Approximate values: calculated results with some random noise added.

Approximate r2SCAN+rVV10 with HSE06 band edges puts the electron barrier for SnO(001) (P4/nmm) covered by W(110) (Im-3m) (remark: this method failed a lab check: a barrier's change between two metals on one substrate) at about 0.50 eV.
Result for WS2 monolayer supported on TaN(100) (remark: this method failed a lab check: a barrier's change between two contacts, against spectra), approximate r2SCAN+rVV10 with HSE06 band edges level, electron barrier: about 0.6 eV.
When the Er3Si5/Si(111) interface, with segregated O (remark: this method failed its lab check; 4f levels left out) is treated with approximate r2SCAN with HSE06 band edges, the electron barrier is about -0.11 eV.
The electron barrier for SiC(110) (F-43m) covered by Rh(110) (Fm-3m) (remark: this method failed a lab check: a barrier's change between two metals on one substrate), according to approximate r2SCAN+rVV10 with HSE06 band edges, is 0.79 eV.
At the approximate r2SCAN+rVV10 with HSE06 band edges level, the electron barrier for Fm-3m TbAs(100) on P4/nmm ThOS(001) (remark: this method failed a lab check: a barrier's change between two metals on one substrate; 4f levels left out) is about -0.17 eV.
According to approximate r2SCAN with HSE06 band edges, the electron barrier for LaZn4 on Ge(111) (remark: this method failed its lab check) equals about 0.73 eV.
The approximate r2SCAN+rVV10 with HSE06 band edges prediction for the electron barrier of P-6m2 NbN(10-11) on I41/a BaMoO4(101) (remark: this method failed a lab check: a barrier's change between two metals on one substrate) is about 0.6 eV.
